{"compound": "InₓAl₁₋ₓAs (x = 0.875)/Cd₀.₅₆₂₅Mg₀.₄₃₇₅S₀.₅₆₂₅Se₀.₄₃₇₅ heterostructure on a (001) InP substrate", "method": "ML-HSE06+SOC", "predicted band gap of In₀.₈₇₅Al₀.₁₂₅As [eV]": 0.61}
{"compound": "hexagonal SnAl₁₀La₈Ca₂Sb", "space_group": "P-6m2, hexagonal", "method": "ML-r2SCAN", "elastic anisotropy (universal index)": 0.125}
{"compound": "orthorhombic K₃BP₂H₆O₉", "space_group": "Pna2₁, orthorhombic", "method": "ML-r2SCAN", "constant-volume specific heat capacity at 298 K [J/(g K)]": 0.875}
{"compound": "FeAlGe", "space_group": "P4/nmm", "method": "ML-r2SCAN", "elastic anisotropy (universal index)": 0.52}